Hg0.5625Zn0.4375S/MgS0.9375Se0.0625 heterostructure grown on InP(110) / ML-HSE06+SOC (remark: this method failed a lab check) / conduction band offset ΔEc (positive if lower in Hg0.5625Zn0.4375S): 1.71 eV
AlP0.25Sb0.75/In0.3125Al0.6875As0.75Sb0.25 heterostructure grown on InP(110) / ML-HSE06+SOC (remark: this method failed a lab check) / conduction band offset ΔEc (positive if lower in AlP0.25Sb0.75): 0.09 eV